Within ML-r²SCAN, the (110) facet of gadolinium copper oxide (GdCu2O4) [#15] is found to have a surface energy of 1.59 J m-2.
Within ML-r2SCAN, quasi-harmonic to first order, SrAcNpTi3N8 [#146] is found to have a r2SCAN-calculated average linear thermal expansivity at T = 300 K of 7.8 ×10⁻⁶ K⁻¹.
A neutral Te vacancy in La4Bi3Te [I4/mmm] (Te-rich) was studied in ML-r²SCAN, where its formation enthalpy equals 4.65 eV.
Mg2Al2Bi [P-1] was studied in ML-r2SCAN+rVV10, where its formation energy equals 0.01 eV atom⁻¹.